# Properties predicted by machine learning for possibly hypothetical materials (not simulated directly)

When AlGa2Bi6Te12 (I-42m) is calculated with ML-PBEsol with spin–orbit coupling, the resistivity ρ at 300 K is 134 μΩ cm.
We ran ML-DFT-PBEsol on ThZn2Ag2BAu2 (R-3m) and found that its resistivity ρ at 300 K is 27.4 μΩ cm.